Surrogate-model predictions

ML-estimated r2SCAN+rVV10 run on hexagonal Ti2AlC (0001) on cubic InSb (110) (remark: this method failed a lab check: work of separation) finished: ideal work of separation = 2.5 J/m2
ML-estimated r2SCAN+rVV10 run on rhombohedral Bi (01-12) on monoclinic BiO2 (11-1) (remark: this method failed a lab check: work of separation) finished: ideal work of separation = 1 J/m2
ML-estimated r2SCAN+rVV10 run on I41md TaP(001) on I4/mmm Gd2BiO2(103) finished: ideal work of separation = 3.1 J/m2
ML-estimated r2SCAN+rVV10 run on Pm-3n Mo3Ge(111) on P21/m TaSe3(10-1) finished: ideal work of separation = 2 J/m2
ML-estimated r2SCAN+rVV10 run on cubic ZnS (100) on hexagonal ZnO (10-10) finished: ideal work of separation = 1.2 J/m2
ML-estimated r2SCAN+rVV10 run on hexagonal Pm (0001) on monoclinic HfTe3 (001) finished: ideal work of separation = 2.2 J/m2
ML-estimated r2SCAN+rVV10 run on R-3m HgIn(11-20) on P42/mnm SnO2(101) (remark: this method failed a lab check: work of separation) finished: ideal work of separation = 1.5 J/m2
ML-estimated r2SCAN+rVV10 run on hexagonal Zr5Ge3 (10-10) on monoclinic ZrTe3 (001) finished: ideal work of separation = 2 J/m2
ML-estimated r2SCAN+rVV10 run on orthorhombic ZrPtGe (001) on tetragonal ZrH2 (101) finished: ideal work of separation = 2.5 J/m2
ML-estimated r2SCAN+rVV10 run on cubic LuPd (100) on MgCu2-type ZrW2 (100) finished: ideal work of separation = 3.8 J/m2
ML-estimated r2SCAN+rVV10 run on rhombohedral SrNiF6 (10-10) on tetragonal CaMoO4 (112) finished: ideal work of separation = 0.7 J/m2
ML-estimated r2SCAN+rVV10 run on Fm-3m Ir(110) on Ia-3 AgSbF6(110) (remark: this method failed a lab check: work of separation) finished: ideal work of separation = 1.4 J/m2